Estimated by a model fitted to DFT

1. hexagonal CdS(0001)B/CaAgAs(10-10) junction: ML-predicted r2SCAN+rVV10 work of separation 1.33 J/m²
2. TaN(10-10) (P-6m2)/Ni2B(211) junction: ML-predicted r2SCAN+rVV10 work of separation 2.63 J/m²
3. P63/mmc V2GaC(0001) on Pmmm KAuO2(011): ML-predicted r2SCAN+rVV10 (remark: this method failed a lab check: work of separation) work of separation 4.43 J/m²
4. LaTaO4(001)/GaAs(110) junction: ML-predicted r2SCAN+rVV10 work of separation 0.78 J/m²